Predictions of a model fitted to DFT for real and hypothetical materials.

Compound & Method & Remark & Elastic modulus [GPa] \\
\hline
amorphous Si50Ti30Hf20 oxide & ML-r2SCAN+rVV10 & a learned potential made the glass & 81 \\
glassy zirconium aluminum silicon hafnium oxynitride (Zr0.67Al0.15Si0.09Hf0.09O0.864N0.707) & ML-r2SCAN+rVV10 & a learned potential made the glass & 152 \\
glassy Si0.74Bi0.26O1.87 & ML-r2SCAN+rVV10 & a learned potential made the glass & 56 \\
amorphous Ge6Se66Te28 & ML-r2SCAN+rVV10 & a learned potential made the glass & 14.8 \\
amorphous Ta77Ge16Nb7 oxide & ML-r2SCAN+rVV10 & a learned potential made the glass & 86 \\
glassy tellurium phosphorus oxynitride (Te0.65P0.35O1.45N0.483) & ML-r2SCAN+rVV10 & a learned potential made the glass & 55 \\
amorphous Si33Al41Se26 & ML-r2SCAN+rVV10 & a learned potential made the glass & 71 \\
glassy silicon lutetium oxynitride (Si0.73Lu0.27O1.243N0.414) & ML-r2SCAN+rVV10 & a learned potential made the glass & 109 \\
glassy lanthanum magnesium strontium oxynitride (La0.57Mg0.34Sr0.09O0.768N0.345) & ML-r2SCAN+rVV10 & a learned potential made the glass & 75 \\
glassy Hf0.55Ba0.34Si0.11O1.66 & ML-r2SCAN+rVV10 & a learned potential made the glass & 78 \\
amorphous Co70B20Al10 & ML-r²SCAN & a learned potential made the glass; the modulus is about 15% above a fully relaxed glass's & 178 \\
melt-quenched amorphous W0.52Zr0.32Si0.12P0.04 & ML-r²SCAN & a learned potential made the glass; the modulus is about 15% above a fully relaxed glass's & 158 \\
melt-quenched amorphous Co83Mo10B7 & ML-r²SCAN & a learned potential made the glass; the modulus is about 15% above a fully relaxed glass's & 164 \\
glassy Te0.81Al0.19 & ML-r2SCAN+rVV10 & a learned potential made the glass & 21.1 \\
amorphous Si57H31Zr12 at 1.867 g/cm³ & ML-r2SCAN+rVV10 & a learned potential made the glass & 69 \\
glassy Si0.69O0.31 (mass density 2.424 g cm⁻³) & ML-r2SCAN+rVV10 & a learned potential made the glass & 113 \\
amorphous Ti43Zr31Si26 oxide & ML-r2SCAN+rVV10 & a learned potential made the glass & 105 \\
glassy B0.61C0.39 (mass density 2.521 g cm⁻³) & ML-r2SCAN+rVV10 & a learned potential made the glass & 362 \\
glassy Ta0.77Ba0.23Ox & ML-r2SCAN+rVV10 & a learned potential made the glass & 72 \\
glassy Ge0.46Te0.34Si0.2 & ML-r2SCAN+rVV10 & a learned potential made the glass & 45.9 \\
glassy silicon barium zirconium oxynitride (Si0.56Ba0.31Zr0.13O1.381N0.206) & ML-r2SCAN+rVV10 & a learned potential made the glass & 68 \\
amorphous Sc43Si42Nb15 oxide & ML-r2SCAN+rVV10 & a learned potential made the glass & 89 \\
glassy Al0.76Nb0.24Ox & ML-r2SCAN+rVV10 & a learned potential made the glass & 140 \\
amorphous Zr86B7Co7 & ML-r²SCAN & a learned potential made the glass; the modulus is about 15% above a fully relaxed glass's & 69 \\
glassy Zr0.6Al0.24Ge0.16O1.88 & ML-r2SCAN+rVV10 & a learned potential made the glass & 131 \\
amorphous Ge29As31Se40 & ML-r2SCAN+rVV10 & a learned potential made the glass & 25.4 \\
glassy As0.36Si0.26Te0.19Se0.19 & ML-r2SCAN+rVV10 & a learned potential made the glass & 22.5 \\
glassy Zr0.59Hf0.36Al0.05O1.98 & ML-r2SCAN+rVV10 & a learned potential made the glass & 143 \\
glassy Te0.61Ge0.14Se0.14Sb0.11 & ML-r2SCAN+rVV10 & a learned potential made the glass & 19.3 \\
glassy In0.55Nb0.23Ga0.22O1.73 & ML-r2SCAN+rVV10 & a learned potential made the glass & 102 \\
glassy GeO2-SnO2-MgO (31 mol% SnO2 and 7 mol% MgO, balance GeO2) & ML-r2SCAN+rVV10 & a learned potential made the glass & 77 \\
glassy Si0.8N0.11O0.09 (mass density 2.346 g cm⁻³) & ML-r2SCAN+rVV10 & a learned potential made the glass & 117 \\